Estimates for ideal, clean interfaces

compound & theory & remark & work of separation [J/m²] \\
\hline
monoclinic MoO$_{2}$(010)/cubic PaIr$_{3}$(100) junction & estimated r2SCAN+rVV10 & - & 2.41 \\
tetragonal Sn(110)/trigonal BaMg$_{2}$P$_{2}$(10$\bar{1}$1) junction & estimated r2SCAN+rVV10 & this method failed a lab check: work of separation & 0.76 \\
hexagonal Be(0001)/orthorhombic HfSi(001) junction & estimated r2SCAN+rVV10 & - & 2.8 \\
rhombohedral PtTe(0001)/hexagonal CdS(10$\bar{1}$0) junction & estimated r2SCAN+rVV10 & this method failed a lab check: work of separation & 0.49 \\
tetragonal V$_{3}$B$_{2}$(100)/tetragonal Hf$_{2}$Si(211) junction & estimated r2SCAN+rVV10 & - & 4.61 \\
orthorhombic Ag$_{3}$Sn(100)/tetragonal MnPt(001) junction & estimated r2SCAN+rVV10 & - & 2.69 \\
hexagonal NbAu$_{2}$(11$\bar{2}$0)/tetragonal MgGeP$_{2}$(110) junction & estimated r2SCAN+rVV10 & this method failed a lab check: work of separation & 2.11 \\
cubic TbAs(100)/tetragonal MnPd(001) junction & estimated r2SCAN+rVV10 & - & 3.19 \\
tetragonal MgF$_{2}$(110)/tetragonal AgInS$_{2}$(101) junction & estimated r2SCAN+rVV10 & - & 0.64 \\
Pt(111)/RuO$_{2}$(101) (rutile type) interface & estimated r2SCAN+rVV10 & this method has passed no lab check, and failed one on pairs that react & 1.89 \\
tetragonal TaRu(111)/rhombohedral MoB$_{2}$(10$\bar{1}$4) junction & estimated r2SCAN+rVV10 & - & 4.24 \\
cubic NiSi$_{2}$(110)/orthorhombic CdP$_{2}$(100) junction & estimated r2SCAN+rVV10 & this method failed a lab check: work of separation & 0.99 \\